| Formula | Space group | System | Theory | Remark | Result |
|---|---|---|---|---|---|
| Si6As3Os10Pd5 | Pm-3m | (1 1 1) facet | ML-r2SCAN | - | specific surface energy 1.62 J m-2 |
| NaAlTi3O8 | Cm | - | ML-DD-r²SCANH with spin-orbit coupling | - | predicted electronic band gap 5.11 eV |
| KNaTe | Pnma | F-for-Te substitution | ML-r²SCAN+rVV10 with HSE06 band edges | further charges may be stable | (1+/0) charge transition level above the VBM 2.16 eV |
| Ba2Cu2Ag | R-3m | - | ML-r²SCAN+rVV10 | - | bare plasma frequency ω_pl 3.63 eV |
| Ba3Ca3MgO7 | P1 | - | ML-r2SCAN | - | isotope-pure κ_ph at room temperature, averaged over directions (BTE, r2SCAN) 1.89 W/(m·K) |
| NiUO4 | Imma | - | ML-r²SCAN+U | - | m_e* 10.5 m_0 |
| Tl2NiCr3S8 | R-3m | - | ML-r2SCAN | - | bulk modulus B_0 73 GPa |
| Pt3Sn(111)–ML SnS interface | - | - | ML-r²SCAN+rVV10 | - | unrelaxed work of adhesion 1.67 J m-2 |